Sr₄Mg₃H₁₄ (strontium magnesium hydride) in P6̄2m by ML-DFT-r2SCAN (remark: without LO-TO splitting) -> highest zone-center phonon 1437 cm⁻¹
Ba₄O₃Se in Pmmm by ML-r²SCAN+rVV10 (remark: without LO-TO splitting) -> highest zone-center phonon 323 cm⁻¹
KCl₂·6H₂O in P321 by ML-r²SCAN+rVV10 (remark: without LO-TO splitting) -> highest zone-center phonon 3775 cm⁻¹
Sr₄Zn₃Si₃O₁₃ in P4̄3n by ML-r²SCANh (remark: without LO-TO splitting) -> highest zone-center phonon 1001 cm⁻¹
Mg₃Nb₃NiIrO₁₆ in P2₁ by ML-DFT-r2SCAN (remark: without LO-TO splitting) -> highest zone-center phonon 859 cm⁻¹
Y3V2Cu4Rh3O15 in P3 by ML-r²SCAN+U (remark: without LO-TO splitting) -> highest zone-center phonon 723 cm⁻¹
K2NaMnF6 in R-3m by ML-r²SCAN+U (remark: without LO-TO splitting) -> highest zone-center phonon 578 cm⁻¹
RbHSeO3 in P-1 by ML-DFT-r2SCAN (remark: without LO-TO splitting) -> highest zone-center phonon 3177 cm⁻¹
barium metaniobate in P4₂/mnm by ML-DFT-r2SCAN (remark: without LO-TO splitting) -> highest zone-center phonon 857 cm⁻¹
CaCd3Sn4P8 in P1 by ML-HSEsol (remark: without LO-TO splitting) -> highest zone-center phonon 367 cm⁻¹
BaWS4 in I41/acd by ML-r²SCAN+rVV10 (remark: without LO-TO splitting) -> highest zone-center phonon 513 cm⁻¹
ThP2O7 in P21 by ML-DFT-r2SCAN (remark: without LO-TO splitting) -> highest zone-center phonon 1244 cm⁻¹
MgCl2 in Pbcn by ML-r²SCAN+U (remark: without LO-TO splitting) -> highest zone-center phonon 345 cm⁻¹
Mg12Se2S21 in P3 by ML-DFT-r2SCAN (remark: without LO-TO splitting) -> highest zone-center phonon 456 cm⁻¹
K2Sr8Te9 in P4/nmm by ML-DFT-r2SCAN (remark: without LO-TO splitting) -> highest zone-center phonon 156 cm⁻¹
intermetallic TiCu₃ in Pmmn by ML-DFT-r2SCAN (remark: without LO-TO splitting) -> highest zone-center phonon 274 cm⁻¹